- La32Sn9Ir8Pt3 (space group #12): ML-r2SCAN meta-GGA imaginary part of the dielectric constant due to interband transitions at 1.5 eV 22
- La5Al12 (space group #71): ML-r2SCAN meta-GGA imaginary part of the dielectric constant due to interband transitions at 1.5 eV 29
- La2Ir4AsGe3 (space group #115): ML-r2SCAN meta-GGA imaginary part of the dielectric constant due to interband transitions at 1.5 eV 22
- La3PtCu2Pd3 (space group #189): ML-r2SCAN meta-GGA imaginary part of the dielectric constant due to interband transitions at 1.5 eV 19
- Ba2Li2Au (space group #71): ML-r2SCAN meta-GGA imaginary part of the dielectric constant due to interband transitions at 1.5 eV 15
- Ba2MgZn (space group #123): ML-r2SCAN meta-GGA imaginary part of the dielectric constant due to interband transitions at 1.5 eV 11
- La8Pd3Zn2 (space group Cmmm): ML-r2SCAN meta-GGA imaginary part of the dielectric constant due to interband transitions at 1.5 eV 25
- PrMg5TiAg2Rh (space group #129): ML-r2SCAN meta-GGA imaginary part of the dielectric constant due to interband transitions at 1.5 eV 25
- YCuIn5 (space group #123): ML-r2SCAN meta-GGA imaginary part of the dielectric constant due to interband transitions at 1.5 eV 33
- VIn2Y (space group #40): ML-r2SCAN meta-GGA imaginary part of the dielectric constant due to interband transitions at 1.5 eV 26
- La2HfIr4Ge3 (space group #115): ML-r2SCAN meta-GGA imaginary part of the dielectric constant due to interband transitions at 1.5 eV 17
- Ag5AuGa4 (space group C2/m): ML-r2SCAN meta-GGA imaginary part of the dielectric constant due to interband transitions at 1.5 eV 30
- La2Ni4In5 (space group P312): ML-r2SCAN meta-GGA imaginary part of the dielectric constant due to interband transitions at 1.5 eV 22
- Hf3Mg4Nb10GaTe2 (space group P21/c): ML-r2SCAN meta-GGA imaginary part of the dielectric constant due to interband transitions at 1.5 eV 29
- Zr3NiAu2C (space group #227): ML-r2SCAN meta-GGA imaginary part of the dielectric constant due to interband transitions at 1.5 eV 23
- VCo2Rh (space group P4/mmm): ML-r2SCAN meta-GGA imaginary part of the dielectric constant due to interband transitions at 1.5 eV 53
- Nb6AlRuPt (space group #5): ML-r2SCAN meta-GGA imaginary part of the dielectric constant due to interband transitions at 1.5 eV 43
- Sr2TaRh7Ge3 (space group #119): ML-r2SCAN meta-GGA imaginary part of the dielectric constant due to interband transitions at 1.5 eV 25
- TiCoIn (space group #189): ML-r2SCAN meta-GGA imaginary part of the dielectric constant due to interband transitions at 1.5 eV 31
- BaCu2FeAs (space group P21/m): ML-r2SCAN+rVV10 imaginary part of the dielectric constant due to interband transitions at 1.5 eV 17
- PdCoZn2 (space group #123): ML-r2SCAN meta-GGA imaginary part of the dielectric constant due to interband transitions at 1.5 eV 22
- Nb4Pt (space group #87): ML-r2SCAN meta-GGA imaginary part of the dielectric constant due to interband transitions at 1.5 eV 43
- Pd7Ag4Au (space group #15): ML-r2SCAN meta-GGA imaginary part of the dielectric constant due to interband transitions at 1.5 eV 24
- Nb4SbSnC2 (space group P-6m2): ML-r2SCAN meta-GGA imaginary part of the dielectric constant due to interband transitions at 1.5 eV 26